These calculated values have been blurred a little, so none is exact

crystal  system  theory  remark  result
α-aluminium oxide  Cu_{i}–Zn_{Al} pair  approximate HSE  Zn_Al–Cu_i can rearrange into a lower defect  (+/0) CTL above the VBM 2.65 eV
wurtzite aluminum nitride  Zn_{Al}–Y_{Al} pair  approximate HSE  -  association energy for EF at the CBM (> 0 is attractive) -0.03 eV